Formula & Space group & Method & Remark & Predicted least direct gap [eV] \\
\hline
InSr2NaK2As2Te2 & Ibam, #72 & ML-r2SCAN & - & 1.50 \\
Nb3Sb5O20 & P4, #75 & ML-r2SCAN & - & 2.60 \\
ReCaLi2Na3CO9 & P-1, #2 & ML-HSE06 & - & 3.70 \\
SnCa4Se5 & I4/mmm, #139 & ML-r2SCAN+rVV10 & - & 0.67 \\
Be2PtO3 & P42/mmc & ML-r2SCAN & - & 1.29 \\
ScCeRb2Se4 & P-3m1, #164 & ML-HSE06 & - & 2.56 \\
HgGaIO6 & P-31c & ML-r2SCAN+U+rVV10 & - & 1.25 \\
CuMnSe2O8 & C2/m, #12 & ML-r2SCAN+U & - & 0.94 \\
Cs3Mg2MnF9 & P-3m1 & ML-r2SCAN+U & - & 5.45 \\
Au2Pd6Tb3AcS12 & R-3m, #166 & ML-r2SCAN & 4f levels left out & 1.02 \\
RhBiBa4I2 & P2/m, #10 & ML-r2SCAN+rVV10 & - & 0.62 \\
Ra2LuAmO6 & Fm-3m & ML-HSE06 & - & 3.10 \\
RaF2 & P63/mmc, #194 & ML-HSE06 & - & 7.81 \\
Ca2La3Nb3I2O21 & P-31c & ML-HSE06 & - & 4.27 \\
Fe2BeGe6O15 & Pm, #6 & ML-r2SCAN+U & - & 1.26 \\
Rb2CaIn3Te6Pb & R-3m & ML-HSE06 & - & 1.09 \\
AlCd2NaSe4 & I-42m, #121 & ML-r2SCAN+rVV10 & - & 1.90 \\
Mo4Co5Na2O16F4 & P-1, #2 & ML-r2SCAN+U & - & 2.72 \\
AgMg2ScSe4 & I-42d & ML-HSE06 & - & 3.33 \\
TiGePtN4 & C2/m, #12 & ML-r2SCAN+rVV10 & - & 0.83 \\
Pu2La7Na4Si2O28 & P-1, #2 & ML-HSE06 & - & 2.77 \\
MnKHSe3O10 & P-1, #2 & ML-r2SCAN+U & - & 3.27 \\
ZrAg2TeO6 & R-3, #148 & ML-HSE06 & - & 3.58 \\
ULi2Rb2S4 & C2/m, #12 & ML-r2SCAN & - & 0.83 \\